- Fm-3m Ag(100) on Fm-3m LiCl(100), fit 2: ML-r2SCAN+rVV10 (remark: this method failed a lab check) ideal work of separation (W_sep) 0.37 J/m²
- Rh3In3Sn4 in Im-3m, (110) surface: ML-DFT (r2SCAN) vacuum work function 4.21 eV
- CsIn2Bi2 in P-6m2: ML-r2SCAN+rVV10 heat of formation -0.26 eV/atom
- Ba2ZnF6 in I4/mmm, (116) surface, from the bulk band edges: ML-hybrid DFT (HSE06) E_vac − E_VBM 8.38 eV